Calculated results with some random noise added

{"formula": "BN", "sg": "F-43m, no. 216", "case": "carbon dopant on a nitrogen site complexed with an oxygen dopant on a nitrogen site (C_N–O_N)", "xc": "approximate HSE06", "remark": "at or just beyond a band edge in HSE06", "E(−2/0) - E_VBM [eV]": 6.75}
{"formula": "α-quartz SiO2", "sg": "P3_221, no. 154", "case": "boron dopant on a silicon site complexed with a magnesium dopant on a silicon site (B_Si–Mg_Si)", "xc": "approximate HSE06", "E(−2/−1) - E_VBM [eV]": 3.42}
{"formula": "4H-SiC", "case": "carbon on the silicon site complexed with a scandium dopant on a silicon site (C_Si–Sc_Si)", "xc": "approximate HSE06", "E(0/+1) - E_VBM [eV]": 0.31}
{"formula": "sinoite (Si2N2O)", "case": "boron dopant on a silicon site complexed with a carbon dopant on a nitrogen site (B_Si–C_N)", "xc": "approximate HSE06", "remark": "B_Si–C_N(+2) has rearranged away from the named sites; the host may rearrange around B_Si–C_N(+2); B_Si–C_N can rearrange into a lower defect", "E(0/+2) - E_VBM [eV]": 0.8}
{"formula": "HfO2", "sg": "Pca2_1, no. 29", "case": "carbon dopant on an oxygen site complexed with a carbon dopant on an oxygen site (C_O–C_O)", "xc": "approximate HSE06", "remark": "the host may rearrange around C_O–C_O(+8); C_O–C_O(+8) may not be converged; the host may rearrange around C_O–C_O(+6); C_O–C_O(+6) may not be converged; a level of C_O–C_O may be missing", "E(+6/+8) - E_VBM [eV]": 1.28}
{"formula": "MgO", "sg": "Fm-3m", "case": "N on O's site next to Na on Mg's site", "xc": "approximate HSE06", "E(0/+3) - E_VBM [eV]": 0.72}
{"formula": "hexagonal La2O3", "sg": "P-3m1, no. 164", "case": "nitrogen dopant on an oxygen site complexed with an oxygen monovacancy (N_O–V_O)", "xc": "approximate HSE06", "remark": "a level of N_O–v_O may be missing", "E(−1/0) - E_VBM [eV]": 3.99}
{"formula": "diamond cubic Si", "case": "substitutional gold atom complexed with a vanadium interstitial defect", "xc": "approximate HSE06", "E(+1/+2) - E_VBM [eV]": -0.22}